Surrogate-model predictions

With ML-predicted HSE06, we obtain for the In_Ga–Cd_Ga complex in beta-Ga2O3 (space group C2/m, #12) a binding energy (positive if they attract) (Cd_Ga(+1) + In_Ga(0) → Cd_Ga–In_Ga(+1)) of 0 eV.
Calculations on diffusion of interstitial Br in zinc-blende ZnSe (q = -1) with estimated r2SCAN yield a migration barrier of 0.87 eV.
With ML-HSE06, we obtain for the Nb_Hf–Mn_Hf complex in monoclinic HfO2 a binding energy (positive if they attract) (Mn_Hf(0) + Nb_Hf(+1) → Mn_Hf–Nb_Hf(+1)) of 0.1 eV.
With estimated HSE06, we obtain for the O_N–Ga_B complex in BN (space group F-43m, #216) a binding energy (positive if they attract) (Ga_B(0) + O_N(+1) → Ga_B–O_N(+1)) of 0.48 eV.
With ML-estimated HSE06, we obtain for the C_P–As_In complex in zinc-blende InP a binding energy (positive if they attract) (Fermi level at the conduction band's bottom) of 0.28 eV.
With estimated HSE06, we obtain for the W_Hf–Ge_Hf complex in ordered Hf0.5Zr0.5O2 (space group Pc, #7) (chemically ordered alloy) a binding energy (positive if they attract) (Ge_Hf(-2) + W_Hf(-1) → Ge_Hf–W_Hf(-3)) of -0.15 eV.
Calculations on vacancy-mediated Be diffusion on the Zr sublattice in monoclinic ZrO2 (q = -6) with estimated r2SCAN yield a migration barrier of 1.84 eV.
Calculations on the Ru_C–F_C complex in cubic diamond (C) with estimated HSE06 yield a binding energy (positive if they attract) (Fermi level at mid-gap) of 5.69 eV.
Calculations on the Sc_Sn–Ga_Sn complex in rutile SnO2 with ML-predicted HSE06 (remark: shallow levels aren't counted) yield a transition level above valence band (0/-1) of 1.06 eV.
Calculations on the F_i–O_As complex in zinc-blende GaAs (space group F-43m, #216) with ML-HSE06 yield a binding energy (positive if they attract) (between neutral defects) of 2.27 eV.
With ML-predicted HSE06, we obtain for F on Si's site next to N on Si's site in 4H-SiC (space group P63mc) (remark: shallow levels aren't counted) a transition level above valence band (0/-1) of 2.4 eV.
With ML-estimated HSE06, we obtain for Y on Hf's site next to interstitial Ni in HfSiO4 (space group I41/amd) (remark: shallow levels aren't counted) a transition level above valence band (+2/+1) of 1.27 eV.
Calculations on La on Si's site next to interstitial F in diamond cubic Si (space group Fd-3m) with ML-HSE06 (remark: shallow levels aren't counted) yield a transition level above valence band (+1/0) of 0.42 eV.
Calculations on Mg on Al's site next to Se on O's site in alpha-Al2O3 (space group R-3c) with ML-predicted HSE06 (remark: shallow levels aren't counted) yield a transition level above valence band (+2/+1) of 1.13 eV.
With ML-predicted r2SCAN, we obtain for Co migration by the interstitial mechanism in Si2N2O (space group Cmc21) (orthorhombic, charge +2) a migration barrier of 0.46 eV.
Calculations on the Na_i–Y_Si complex in low quartz (SiO2) with estimated HSE06 yield a binding energy (positive if they attract) (Y_Si(-1) + Na_i(-1) → Y_Si–Na_i(-2)) of 0.2 eV.
With ML-predicted HSE06, we obtain for the C_i–Nb_Ge complex in rutile GeO2 a binding energy (positive if they attract) (Nb_Ge(+1) + C_i(+4) → Nb_Ge–C_i(+5)) of -1.21 eV.
With ML-predicted HSE06, we obtain for diffusion of interstitial Pt in zinc-blende GaSb (q = 0) a migration barrier of 0.51 eV.
With ML-r2SCAN, we obtain for diffusion of interstitial As in wurtzite AlN (q = +3) a migration barrier of 1.58 eV.
With surrogate HSE06, we obtain for Ge on Ce's site next to a vacancy of O in ceria (CeO2) (remark: shallow levels aren't counted) a transition level below conduction band (+2/0) of 0.86 eV.
Calculations on Be on B's site next to Li on B's site in cubic BAs (space group F-43m) with estimated HSE06 (remark: shallow levels aren't counted) yield a transition level below conduction band (-1/-2) of 0.92 eV.
Calculations on the Cr_i–Sb_Zn complex in zincite (ZnO) with surrogate HSE06 yield a binding energy (positive if they attract) (Sb_Zn(+1) + Cr_i(+1) → Sb_Zn–Cr_i(+2)) of -0.01 eV.
With ML-estimated HSE06, we obtain for Ge on La's site next to Sc on Al's site in rhombohedral LaAlO3 (space group R-3c) a binding energy (positive if they attract) (between neutral defects) of 0.31 eV.
Calculations on diffusion of interstitial Ge in rutile TiO2 (q = 0) with ML-r2SCAN yield a migration barrier of 0.71 eV.
With surrogate HSE06, we obtain for the Li_Zn–La_Zn complex in InGaZnO4 (space group P2/m, #10) (chemically ordered alloy) a binding energy (positive if they attract) (La_Zn(+1) + Li_Zn(0) → La_Zn–Li_Zn(+1)) of 0.28 eV.
With ML-HSE06, we obtain for Sn on Ga's site next to interstitial C in zinc-blende GaP (space group F-43m) (remark: shallow levels aren't counted) a transition level above valence band (+1/0) of 1.04 eV.
Calculations on the Li_i–Bi_Ge complex in Ge-I with estimated HSE06 yield a binding energy (positive if they attract) (Bi_Ge(+1) + Li_i(+1) + 2 e⁻ → Bi_Ge–Li_i(0)) of 0.06 eV.
Calculations on the V_S–Be_W complex in tungstenite (WS2) (space group P63/mmc, #194) with ML-HSE06 yield a binding energy (positive if they attract) (Fermi level at mid-gap) of 0.9 eV.
Calculations on the V_Ti–P_O complex in tetragonal SrTiO3 with estimated HSE06 yield a binding energy (positive if they attract) (Fermi level at the conduction band's bottom) of -3.03 eV.
Calculations on vacancy-mediated Au diffusion on the Si sublattice in fluorite-type CoSi2 with ML-r2SCAN yield a migration barrier of 1.85 eV.
With ML-predicted r2SCAN, we obtain for Ru migration by the interstitial mechanism in WSe2 (space group P63/mmc) (bulk 2H, charge 0) a migration barrier of 1.46 eV.
Calculations on As migration by the interstitial mechanism in Cu2O (space group Pn-3m) (cuprite, charge +3) with ML-estimated r2SCAN yield a migration barrier of 0.85 eV.